Surrogate-model predictions

At the ML-HSE level, the Be(Zr)-Sc(Zr) complex in monoclinic ZrO₂ shows an E_bind (> 0 is attractive) for Be(Zr) (q = +1) + Sc(Zr) (q = 0) → (Be(Zr)–Sc(Zr)) (q = +1) of 1.01 eV.
According to ML-estimated HSE, the Al(Hf)-B(Hf) complex in ferroelectric orthorhombic HfO₂ has an E_bind (> 0 is attractive) for n-type limit, EF = Ec of 0.11 eV.